Properties predicted by machine learning for real and hypothetical materials

P6322 BaAl2O4(0001) on R-3m LaCuO2(11-20), fit 2 | ML-r2SCAN+rVV10 (remark: this method failed a lab check) | work of separation: 1.81 J/m²
indium arsenide (001) contacted by Pt3Sn | ML-r2SCAN with HSE06 band edges (remark: this method failed a lab check) | electron barrier: -0.29 eV
film of NbAl on hafnium silicate | ML-r2SCAN (remark: a learned potential made the glass) | unrelaxed work of separation: 1.24 J/m²
SrNbO2N in #9 | ML-r2SCAN (remark: without LO-TO splitting) | highest zone-center phonon frequency: 963 cm⁻¹
Pnnm CuSe2(010) on Fm-3m TaN(100) | ML-r2SCAN+rVV10 (remark: this method failed a lab check) | work of separation: 1.92 J/m²
Ba2Zn6SiS8O in #6 | ML-r2SCAN+rVV10 (remark: without LO-TO splitting) | highest zone-center phonon frequency: 703 cm⁻¹
junction between β-Al0.5In0.25Ga1.25O3 and β-(Al0.75In0.25)2O3 on β-Al0.75Ga1.25O3(010) | an ML model of a dielectric-dependent hybrid+SOC (remark: this method failed a lab check) | electron barrier from the first layer into the second: 0.57 eV
FeReIrZr6 in Ama2 | ML-HSE06 | predicted band gap: 0.00 eV